Cl5 Hf1 Mn1 O4 Rb2 W1 (space group P$\bar{3}$m1, No. 164) by ML-r2SCAN+U+rVV10 → ΔE to next CB (same spin) 0.05 eV
ordered Cs$_{0.75}$K$_{0.25}$FeO$_2$ (space group I$\bar{4}$2d, No. 122) by ML-r2SCAN+U → ΔE to next CB (same spin) 0.01 eV
Na1 Pu1 S1 Se1 (space group R3m, No. 160) by ML-r²SCAN → ΔE to next CB (same spin) 0.04 eV
cesium europium antimonide CsEuSb (space group P4/nmm, No. 129) by ML-r2SCAN+rVV10 → ΔE to next CB (same spin) 0.12 eV
lithium neptunium sulfide Li$_3$NpS$_4$ (space group P2/c, No. 13) by ML-r²SCAN → ΔE to next CB (same spin) 0.01 eV
barium manganese tantalum oxide Ba$_4$MnTaO$_8$ (space group Cmmm, No. 65) by ML-r2SCAN+U → ΔE to next CB (same spin) 1.35 eV
cesium manganese vanadium oxide Cs$_3$Mn$_4$V$_{12}$O$_{36}$ (space group Cm, No. 8) by ML-r2SCAN+U → ΔE to next CB (same spin) 0.07 eV
MoFeCr<sub>2</sub>O<sub>6</sub> (space group P1) by ML-r2SCAN+U → ΔE to next CB (same spin) 0.14 eV
ZrMoO4 (space group I41md) by ML-r2SCAN+U → ΔE to next CB (same spin) 0.36 eV
vanadium manganese oxide VMnO$_5$ (space group P$\bar{1}$, No. 2) by ML-r2SCAN+U → ΔE to next CB (same spin) 0.09 eV
O14 P3 Ti2 V1 (space group R$\bar{3}$, No. 148) by ML-r2SCAN+U+rVV10 → ΔE to next CB (same spin) 0.01 eV
Ce8 Hf1 Mg3 O24 Sn1 Zr3 (space group P2/m, No. 10) by ML-r2SCAN+U → ΔE to next CB (same spin) 0.01 eV
potassium neptunium magnesium telluride K$_3$Np$_2$MgTe$_6$ (space group C2/m, No. 12) by ML-r2SCAN+rVV10 → ΔE to next CB (same spin) 0.02 eV
strontium molybdenum oxide Sr$_5$Mo$_2$O$_{10}$ (space group Pmm2, No. 25) by ML-r2SCAN+U → ΔE to next CB (same spin) 0.02 eV
C$_{24}$H$_{22}$CuF$_4$O$_4$ (space group P$\bar{1}$, No. 2) by ML-r2SCAN+rVV10 → ΔE to next CB (same spin) 0.90 eV
Ge1 Li4 O12 Pu1 Sr2 (space group R$\bar{3}$, No. 148) by ML-r²SCAN → ΔE to next CB (same spin) 0.06 eV
ZnCrGeO5 (space group P-1) by ML-r2SCAN+U → ΔE to next CB (same spin) 0.70 eV
neodymium manganese hafnium oxide Nd$_2$MnHfO$_6$ (space group P2$_1$/c, No. 14) by ML-r2SCAN+U → ΔE to next CB (same spin) 0.03 eV
nickel cobalt oxide NiCo$_2$O$_6$ (space group C2/m, No. 12) by ML-r2SCAN+U+rVV10 → ΔE to next CB (same spin) 0.12 eV
manganese indium vanadium oxide Mn$_2$InVO$_6$ (space group P1, No. 1) by ML-r2SCAN+U → ΔE to next CB (same spin) 0.19 eV
magnesium titanium molybdenum nitride Mg$_3$Ti$_2$MoN$_6$ (space group P$\bar{1}$, No. 2) by ML-r²SCAN → ΔE to next CB (same spin) 0.24 eV
calcium indium nickel oxide CaIn$_2$NiO$_6$ (space group C2/c, No. 15) by ML-r2SCAN+U → ΔE to next CB (same spin) 0.01 eV
barium aluminum chromium telluride Ba$_2$AlCrTe$_5$ (space group P$\bar{1}$, No. 2) by ML-r2SCAN+rVV10 → ΔE to next CB (same spin) 0.09 eV
lithium molybdenum oxide Li$_3$MoO$_4$ (space group Pmmn, No. 59) by ML-r2SCAN+U → ΔE to next CB (same spin) 0.01 eV
strontium neptunium nitride Sr$_5$NpN$_5$ (space group P1, No. 1) by ML-r²SCAN → ΔE to next CB (same spin) 0.13 eV
cesium cobalt chloride Cs$_3$CoCl$_5$ (space group Cccm, No. 66) by ML-r2SCAN+U+rVV10 → ΔE to next CB (same spin) 0.00 eV
sodium plutonium tin bromide NaPuSn$_2$Br$_8$ (space group P$\bar{1}$, No. 2) by ML-r2SCAN+rVV10 → ΔE to next CB (same spin) 0.04 eV
cadmium iron vanadium oxide CdFe$_4$V$_2$O$_{12}$ (space group R3m, No. 160) by ML-r2SCAN+U → ΔE to next CB (same spin) 0.01 eV
zinc chromium cobalt oxide ZnCrCoO$_5$ (space group C2/m, No. 12) by ML-r2SCAN+U → ΔE to next CB (same spin) 0.08 eV
magnesium nickel vanadium oxide Mg$_2$NiV$_3$O$_8$ (space group C2, No. 5) by ML-r2SCAN+U → ΔE to next CB (same spin) 0.05 eV
sodium neodymium cerium selenide Na$_3$NdCe$_2$Se$_6$ (space group C2/m, No. 12) by ML-r2SCAN+rVV10 → ΔE to next CB (same spin) 0.02 eV
C$_{26}$H$_{32}$Cl$_2$P$_4$NiO$_2$ (space group P$\bar{1}$, No. 2) by ML-r2SCAN+rVV10 → ΔE to next CB (same spin) 0.17 eV